Output of a DFT surrogate for known or invented materials:

With ML-r2SCAN meta-GGA, we obtain for rhombohedral MnW₂Mo₅ intermetallic in R3̄m an average sound velocity of 3.51 km/s. Calculations on La2Rh5AlB2 in P4/mbm with ML-r2SCAN meta-GGA yield an average sound velocity of 2.88 km/s. With ML-r2SCAN+rVV10, we obtain for Al15Te9As5S6 in Pmn21 an average sound velocity of 2.79 km/s. Calculations on monoclinic bismuth aluminum oxide (Bi₅Al₂O₁₂) in C2/m with ML-r2SCAN meta-GGA yield an average sound velocity of 2.71 km/s. With ML-r2SCAN meta-GGA, we obtain for MgLu2H3 in Cmce an average sound velocity of 2.70 km/s. With ML-r2SCAN+rVV10, we obtain for triclinic C₄₀H₂₄F₄Mo₂O₈Rh₂ in P1̄ an average sound velocity of 1.82 km/s. Calculations on tetragonal terbium silver indium oxide (Tb₂Ag₄InO₃) in P4̄m2 with ML-r2SCAN meta-GGA yield an average sound velocity of 1.98 km/s. With ML-r2SCAN meta-GGA, we obtain for cubic Ba₂BFeO₆ in Fm3̄m an average sound velocity of 3.94 km/s. With ML-r2SCAN meta-GGA, we obtain for triclinic yttrium aluminum bismuth oxide (Y₂AlBiO₆) in P1 an average sound velocity of 3.48 km/s. Calculations on monoclinic B₁₁I₇N₅ in Cc with ML-r2SCAN+rVV10 yield an average sound velocity of 2.20 km/s. Calculations on monoclinic Mg₇UCu₆Pt₉ intermetallic in C2/m with ML-r2SCAN meta-GGA yield an average sound velocity of 2.35 km/s. With ML-r2SCAN meta-GGA, we obtain for monoclinic RhRu₂Sn₂Co₃La₂ in Cm an average sound velocity of 2.29 km/s.